Approximate values from a learned model for materials that may not exist

GaN covered by a-Hf0.8Nb0.2O1.71C0.19
functional: ML-r²SCAN with hybrid band edges
remark: a learned potential made the glass; this method failed a lab check
conduction band offset of Hf0.8Nb0.2O1.71C0.19 with respect to GaN: 1.12 eV

BaFeO3 (P6_3cm)
functional: ML-r2SCAN
ε∞ (r2SCAN): 5.69

AgBi2NpS6 (R3)
functional: ML-r²SCAN+rVV10
average electron effective mass: 7.8 m_e

monolayer MoSi2N4 on ZrC(100)
functional: ML-r²SCAN+rVV10 with HSE06 band edges
remark: this method failed a lab check
Schottky barrier Φn: 0.18 eV

YZnPd2 (P6mm)
functional: ML-r²SCAN+rVV10
formation energy: -0.80 eV/atom

MgTe2 (110)/hexagonal Co (0001)
functional: ML-r²SCAN+rVV10
remark: this method failed a lab check
separation work: 1.85 J m-2

a-Hf-Si-Al-O-N (cation ratio Hf:Si:Al = 80:11:9, N/(N+O) = 0.5)
functional: ML-r²SCAN+rVV10
remark: a learned potential made the glass
ΔE_form: -2.57 eV/atom

CuAuCrO5 (P2_1/m)
functional: ML-r²SCAN+U
formation energy: -0.98 eV/atom

amorphous Zn30Hf29Sn23Ge18 oxide
functional: ML-r²SCAN+rVV10
remark: a learned potential made the glass
mass density (ρ): 6.86 g/cm3

CoIr9Al2 (P4/mmm)
functional: ML-r2SCAN
shear modulus: 152 GPa

a-TaZrOx (Ta:Zr = 53:47)
functional: ML-r²SCAN+rVV10
remark: a learned potential made the glass
ΔE_form: -3.31 eV/atom

Ba2ZnSi2O7 (C2/c), K on Ba's site, in the growth that favours it most
functional: ML-r²SCAN with HSE06 band edges
remark: further charges may be stable
defect formation energy at mid-gap: -0.22 eV